Machine-learning estimates, not calculations

estimated r2SCAN+rVV10 predicts that a film of hexagonal MnAs (10-10) on orthorhombic Ag2BaSnS4 (001) (remark: this method failed a lab check: work of separation) has a work of interfacial separation of 0.7 J m⁻². estimated r2SCAN+rVV10 gives Fm-3m Al(100) on Pm-3m Mg3NF3(100) (remark: this method failed a lab check: work of separation) a work of interfacial separation of 0.8 J m⁻². estimated r2SCAN+rVV10 gives a film of cubic FeNi3 (110) on orthorhombic Cu3Al (100) a work of interfacial separation of 3.5 J m⁻². estimated r2SCAN+rVV10 predicts that a film of hexagonal NiAs (10-10) on trigonal CaSb2O6 (10-11) (remark: this method failed a lab check: work of separation) has a work of interfacial separation of 0.9 J m⁻². estimated r2SCAN+rVV10 predicts that a film of hexagonal Zr (10-11) on monoclinic Ni3Sn4 (001) has a work of interfacial separation of 3.4 J m⁻². estimated r2SCAN+rVV10 gives a film of hexagonal NiSb (10-11) on cubic PrPt2 (100) a work of interfacial separation of 2.8 J m⁻². estimated r2SCAN+rVV10 gives a film of orthorhombic MoO3 (100) on cubic MnSe (100) a work of interfacial separation of 0.8 J m⁻². estimated r2SCAN+rVV10 gives a film of tetragonal SrTiN2 (001) on monoclinic ZnAs2 (100) a work of interfacial separation of 0.6 J m⁻². estimated r2SCAN+rVV10 predicts that a film of tetragonal Pt3Ge (211) on tetragonal La2BiO2 (103) has a work of interfacial separation of 1.8 J m⁻². estimated r2SCAN+rVV10 predicts that a film of tetragonal TiAl (110) on tetragonal CuAl2 (101) has a work of interfacial separation of 2.8 J m⁻². estimated r2SCAN+rVV10 predicts that Ga (010) deposited on NbSi2 (11−21) (remark: this method has passed no lab check, and failed one on pairs that react) has a work of separation (WoS) of 2.3 J m⁻². estimated r2SCAN+rVV10 predicts that a film of cubic Rh2P (111) on hexagonal YSi2 (11-20) has a work of interfacial separation of 3 J m⁻². estimated r2SCAN+rVV10 gives a film of cubic NaCl (110) on rhombohedral KNdTe2 (10-14) a work of interfacial separation of 0.4 J m⁻². estimated r2SCAN+rVV10 predicts that a film of orthorhombic SrGa2Te4 (010) on TiO2 (110) [P42/mnm] has a work of interfacial separation of 0.5 J m⁻². estimated r2SCAN+rVV10 gives Fm-3m Ac(111) on Pnma SrZnO2(001) (remark: this method failed a lab check: work of separation) a work of interfacial separation of 1.5 J m⁻². estimated r2SCAN+rVV10 gives a film of cubic VIr3 (111) on cubic Mg2Si (111) (remark: this method failed a lab check: work of separation) a work of interfacial separation of 2.6 J m⁻². estimated r2SCAN+rVV10 predicts that a film of tetragonal V3B2 (110) on cubic HoRh (110) has a work of interfacial separation of 4 J m⁻². estimated r2SCAN+rVV10 gives a film of cubic Fe3Al (110) on tetragonal Sn (101) a work of interfacial separation of 2.5 J m⁻². estimated r2SCAN+rVV10 predicts that Tl (0001) deposited on VN (110) (remark: this method has passed no lab check, and failed one on pairs that react) has a work of separation (WoS) of 1.4 J m⁻². estimated r2SCAN+rVV10 gives a film of cubic HgF2 (100) on tetragonal BaHCl (001) a work of interfacial separation of 0.9 J m⁻². estimated r2SCAN+rVV10 predicts that Sc (0001) deposited on LiCl (110) (remark: this method failed a lab check: a work of adhesion's change between two substrates) has a work of separation (WoS) of 0.9 J m⁻². estimated r2SCAN+rVV10 gives a film of rhombohedral LaCuO3 (10-14) on cubic Ra (110) a work of interfacial separation of 3.3 J m⁻². estimated r2SCAN+rVV10 predicts that a film of cubic Mo (110) on cubic ZrRh3 (110) has a work of interfacial separation of 5 J m⁻². estimated r2SCAN+rVV10 predicts that Ag (001) deposited on LaAlO3 (10−10) (remark: this method failed a lab check: a work of adhesion's change between two substrates) has a work of separation (WoS) of 0.7 J m⁻². estimated r2SCAN+rVV10 gives a film of cubic MgAg (110) on orthorhombic Fe3C (110) a work of interfacial separation of 2.3 J m⁻². estimated r2SCAN+rVV10 gives a film of cubic LaRu2 (110) on monoclinic LaTaO4 (100) (remark: this method failed a lab check: work of separation) a work of interfacial separation of 1.6 J m⁻². estimated r2SCAN+rVV10 predicts that Mg (0001) deposited on Li2O (110) (remark: this method failed a lab check: a work of adhesion's change between two substrates) has a work of separation (WoS) of 0.8 J m⁻². estimated r2SCAN+rVV10 gives C2/c Cu6Sn5(100) on P4/nmm PaAs2(001) a work of interfacial separation of 1.2 J m⁻². estimated r2SCAN+rVV10 gives Pm-3m SmRh(100) on P6422 TaSi2(0001) a work of interfacial separation of 4.4 J m⁻². estimated r2SCAN+rVV10 gives a film of tetragonal AlGaAs2 (112) [zincblende (110)] on orthorhombic NdRhO3 (001) a work of interfacial separation of 2.1 J m⁻². estimated r2SCAN+rVV10 predicts that Cmcm CaTi2O4(010) on P63/mmc Cd(0001) has a work of interfacial separation of 1.3 J m⁻². estimated r2SCAN+rVV10 gives a film of tetragonal AgTaF6 (001) on tetragonal BaS3 (001) a work of interfacial separation of 0.4 J m⁻².